Surrogate-model predictions

formula	symmetry	case	theory	result
rutile GeO2	P42/mnm	sodium-potassium pair (Na_Ge–K_i)	ML-hybrid DFT (HSE06)	pairing energy (Na_Ge⁻ + K_i⁺ -> (Na_Ge–K_i)⁰, > 0 is attractive) 1.04 eV
ferroelectric orthorhombic HfO2	-	chromium-hydrogen pair (Cr_i–H_i)	surrogate hybrid DFT (HSE06)	pairing energy (Cr_i⁴⁺ + H_i⁺ -> (Cr_i–H_i)⁵⁺, > 0 is attractive) -0.47 eV
wurtzite GaN	P63mc	sodium-yttrium pair (Na_Ga–Y_Ga)	surrogate hybrid DFT (HSE06)	pairing energy (neutral pair from neutral constituents, > 0 is attractive) 0.17 eV
low quartz (SiO2)	-	gallium-lithium pair (Ga_Si–Li_Si)	ML-estimated hybrid DFT (HSE06)	pairing energy (Ga_Si⁻ + Li_Si²⁻ -> (Ga_Si–Li_Si)³⁻, > 0 is attractive) -1.11 eV
α-Al2O3	R-3c	carbon-beryllium pair (C_Al–Be_i)	estimated hybrid DFT (HSE06)	pairing energy (C_Al³⁻ + Be_i⁰ -> (C_Al–Be_i)³⁻, > 0 is attractive) 4.11 eV
4H-SiC	-	vanadium-for-silicon substitution paired with an interstitial potassium atom	ML-hybrid DFT (HSE06)	pairing energy (vanadium_Si⁰ + K_i⁺ -> (vanadium_Si–K_i)⁺, > 0 is attractive) 0.45 eV
HfZrO4	Pc	vacancy-iron pair (V_Hf–Fe_i), alloy with ordered site occupancy	ML-predicted hybrid DFT (HSE06)	pairing energy (Fermi level at the host's own trapped hole's level, > 0 is attractive) 1.77 eV
w-AlN	-	manganese-sodium pair (Mn_Al–Na_Al)	ML-estimated hybrid DFT (HSE06)	pairing energy (Mn_Al⁻ + Na_Al²⁻ -> (Mn_Al–Na_Al)³⁻, > 0 is attractive) -1.03 eV
zinc-blende InP	-	boron-cadmium pair (B_In–Cd_In)	surrogate hybrid DFT (HSE06)	pairing energy (neutral pair from neutral constituents, > 0 is attractive) 0.04 eV
diamond cubic Si	Fd-3m	Ag on Si's site next to C on Si's site	estimated hybrid DFT (HSE06)	pairing energy (Ag_Si⁻ + C_Si⁰ -> (Ag_Si–C_Si)⁻, > 0 is attractive) 0.91 eV
BN	F-43m	F on N's site next to Sc on B's site	estimated hybrid DFT (HSE06)	pairing energy (F_N⁻ + Sc_B⁰ -> (F_N–Sc_B)⁻, > 0 is attractive) 2.43 eV
anatase TiO2	I41/amd	silicon-hydrogen pair (Si_Ti–H_i)	ML-estimated hybrid DFT (HSE06)	pairing energy (neutral pair from neutral constituents, > 0 is attractive) 0.24 eV